Estimates, from a fitted model

For each compound: ML-estimated band gap energy [eV]; ML-estimated Debye characteristic temperature [K]; ML-estimated static dielectric constant; ML-estimated thermal conductivity [W/(m K)]
Ta2S8I 1.5 181 8.7 1.66
Na3Al0.92In0.08P2 1.9 339 12.4 1.73
In2S2AgAs 1.2 209 11.2 1.35
LaZnAsS₀.₀₃O₀.₉₇ 1.5 325 23.3 2.92
Ba₂IrNiS₆ 0.47 245 14.8 1.09
GaCuP2Se6 (R3) 1.8 185 12.2 1.94
CuEr₂S₅Sb 1.6 272 21.2 0.91
Ag₂CdO₄Sn 2.0 244 9.4 3.56
Cu₀.₉₇Cd₀.₀₃Cl₂ 2.2 180 5.9 1.77
Er₀.₀₄Dy₁.₉₆S₃ 2.7 292 18.3 1.74
Cs₂Si₃Te₈Zn 1.7 135 9.2 0.68
Mg₄S₄Te₃ 2.1 287 12.1 2.32
Yb₀.₅Ti₀.₅Se 0.37 264 14.8 2.17
Ba2GaPS6 3.3 246 10.3 1.07
Er₂Hg₃Rb₂S₁₁Si₂ 2.8 200 14.0 0.58
NaEr0.2Tm0.8O2 (Fm-3m) 6.0 425 12.9 3.55